Machine-learning estimates, not calculations

The first-neighbour pair formed by a single Si atom replacing Ge and a single Zn atom replacing Ge in germanium was studied in surrogate HSE06, where its binding energy (Fermi level at the valence band's top) equals -0.05 eV. Within ML-predicted HSE06, the first-neighbour pair formed by the Be_i defect and the Li-on-Al substitution in corundum (Al2O3) is found to have a fixed-charge binding energy for Li_Al(-2) + Be_i(+2) → Li_Al–Be_i(0) of 2.81 eV. Within ML-estimated HSE06, F on Si's site next to S on Si's site in diamond cubic Si is found to have a binding energy at E_F = mid-gap of 2.78 eV. The nearest-neighbour pair of Mg at a site normally held by Ga and one Ca atom in place of a host Ga atom in beta-Ga2O3 (space group C2/m) was studied in ML-estimated HSE06, where its binding energy (positive if they attract) (Ca_Ga(-1) + Mg_Ga(-1) → Ca_Ga–Mg_Ga(-2)) equals -0.47 eV. F on O's site next to Re on Be's site in wurtzite BeO (space group P63mc) was studied in ML-HSE06, where its complex binding energy for total charge -4 equals 2.19 eV. Substitutional B on the Si sublattice next to Nb on the Si site in sinoite (Si2N2O) was studied in ML-predicted HSE06, where its binding energy for E_F pinned at mid-gap equals 1.09 eV. Fe on Y's site next to Sb on Y's site in bixbyite Y2O3 was studied in ML-predicted HSE06, where its binding energy for Fe_Y(-1) + Sb_Y(0) → Fe_Y–Sb_Y(-1) equals 0.46 eV. Within ML-HSE06, the Nb-on-Ga substitution adjacent to S occupying one As site in cubic GaAs is found to have a charge-neutral pair binding energy of 0.39 eV. Within ML-HSE06, the nearest-neighbour configuration of substitutional O on the In site and Sn occupying one Ga site in crystalline InGaZnO4, with Ga and Zn ordered in rows is found to have a complex binding energy with E_F at the conduction band's bottom of 0.6 eV. An extra, interstitial Cl atom beside substitutional Ga on the Ti sublattice in tetragonal SrTiO3 (space group I4/mcm) was studied in surrogate HSE06, where its pair binding energy at total charge 0 equals 0.28 eV. Within ML-predicted HSE06, a nearest-neighbor pair of a Cr atom at an interstitial site and Se at an O site in rhombohedral LaAlO3 is found to have an energy released by the reaction Se_O(0) + Cr_i(+1) → Se_O–Cr_i(+1) of 0.37 eV. N on O's site next to interstitial C in low quartz (SiO2) was studied in estimated HSE06, where its charge-neutral pair binding energy equals 3.19 eV.